Crystal	Symmetry	Case	Functional	Remark	Result
TaNb18NiGe3Rh	P3m1	-	ML-r²SCAN	-	free-carrier plasma frequency 2.5 eV
magnesium aluminate	P4122	oxygen interstitial (O_i)	ML-HSE	further charges may be stable	(1+/0) defect level above the top of the valence band 1.1 eV
PdTe2/ML MoSSe (Se side down) contact	-	-	ML-r2SCAN+rVV10	-	unrelaxed interfacial cleavage energy 0.3 J/m2
Nb2PdSe2S4	C2/m	-	ML-r2SCAN+rVV10	-	bulk modulus B 45 GPa
amorphous HfSiO4/AgAl interface	-	-	ML-r²SCAN	a learned potential made the glass; this method failed a lab check	Φm,eff 4.0 eV
HfNi2Si2 on AlGaAs2(001)	-	-	ML-r²SCAN	-	interfacial energy 1.1 J/m2
Ho(SeO3)F	Pnma	-	ML-HSE	-	ion-clamped dielectric constant 2.8
Li4BaRaCaHf2N6	C2	-	ML-r²SCAN	-	bulk modulus B 77 GPa
Pb3Zr2TiO12	P2/c	-	ML-DD-RSH-CAM with spin-orbit coupling	-	estimated band gap 3.2 eV
AlP0.1875As0.8125/Ga0.3125Al0.6875As (substrate: GaAs(110))	-	-	ML-HSE06 + SOC	this method failed a lab check	valence band offset of AlAs0.8125P0.1875 with respect to Al0.6875Ga0.3125As -0.3 eV
melt-quenched amorphous hafnium yttrium silicon oxynitride (Y/(Hf+Y+Si) = 0.22, Si/(Hf+Y+Si) = 0.06, N/(N+O) = 0.5)	-	-	ML-r2SCAN+rVV10	a learned potential made the glass	elastic modulus (E) 147 GPa
Li2AgIn	F-43m	(110) surface	ML-RPBE	-	DFT-RPBE adsorption energy E_ads of H -0.1 eV
Tl4ZrS4	P-421c	at 300 K	ML-r2SCAN+rVV10	-	isotopically pure lattice thermal conductivity 0.4 W/mK
Sb(0001) bonded to YTaO4(010)	-	-	ML-r2SCAN+rVV10 with HSE06 band edges	-	Ec − EF at the interface 1.5 eV
TiSe2/ML MoSSe (S side down) contact	-	-	ML-r2SCAN+rVV10	-	unrelaxed interfacial cleavage energy 0.3 J/m2
MgSnTe2	P3m1	Mg on Sn's site	ML-HSE	further charges may be stable	(1+/0) defect level above the top of the valence band 0.0 eV
lanthanum palladium germanide La2PdGe6	Cmce	-	ML-GGA-PBEsol	-	electron-phonon resistivity at 300 K 60 micro-ohm cm
LiMg4V3CuO9	R3c	-	ML-HSE06, on the structure from r2SCAN+U	-	ion-clamped dielectric constant 5.1
MoRh4Pt4	P1	-	ML-r²SCAN	-	bulk modulus B 280 GPa
Pt2Sn3 deposited on Si(100), with Cl segregation	-	-	ML-r²SCAN	-	interfacial energy 0.5 J/m2
Sr2TiO4(001) (I4/mmm) on top of WC(10-11) (P-6m2), coincidence cell 4	-	-	ML-r2SCAN+rVV10	this method failed a lab check	interface separation energy 2.0 J/m2
I4/mmm In(110) on C2/c BiVO4(110)	-	-	ML-r2SCAN+rVV10	this method failed a lab check	interface separation energy 0.6 J/m2
melt-quenched amorphous gallium aluminum oxynitride (Al/(Ga+Al) = 0.3, N/(N+O) = 0.33)	-	-	ML-HSE	a learned potential made the glass	estimated electronic band gap taking tail states into account 3.3 eV
Pb(111)/ML WSi2N4 contact	-	-	ML-r2SCAN+rVV10	-	unrelaxed interfacial cleavage energy 0.3 J/m2
Sc-Co compound Sc4Co	I4/m	(110) surface	ML-r²SCAN	-	workfunction 3.1 eV
CaY15In15SiO48	P1	-	ML-r²SCAN	-	estimated band gap 3.2 eV
C8H4CuN4FeS4	Cm	at 300 K	ML-r2SCAN+rVV10	-	isotopically pure lattice thermal conductivity 1.3 W/mK
K3CaAl3AgF15	P-4m2	-	ML-HSE	-	ion-clamped dielectric constant 2.0
Al0.875In0.125As/In0.9375Al0.0625As0.4375Sb0.5625 (substrate: In0.125Ga0.875As(001))	-	-	ML-HSE06 + SOC	this method failed a lab check	valence band offset of In0.125Al0.875As with respect to In0.9375Al0.0625As0.4375Sb0.5625 -1.4 eV
Sr2Pd2Pb	P4/mbm	-	ML-r²SCAN	-	electron-phonon resistivity at 300 K 36 micro-ohm cm
Cu2ZnGeTe4 (110) surface	I-42m	-	an ML model of the study of adsorption in HSE06 (starting from r2SCAN's structures)	-	HSE06-calculated oxygen adsorption energy ΔE_O 1.6 eV
LiSiLaO4	I-4	temperature: 300	ML-r²SCAN	-	average lattice thermal conductivity κL at 300 K without isotope scattering (Boltzmann transport equation, r2SCAN) 5 W/mK